Rough figures, taken from calculations and perturbed at random

Q: What does approximate HSE06 give for the 1NN complex of Ba at a site normally held by Hf with one Y atom in place of a host Hf atom in monoclinic HfO2 (remark: the host may rearrange around Ba_Hf–Y_Hf(+2); Ba_Hf–Y_Hf(0) has rearranged away from the named sites; the host may rearrange around Ba_Hf–Y_Hf(0))?
A: The +2/0 thermodynamic level (from VBM) is 0.66 eV.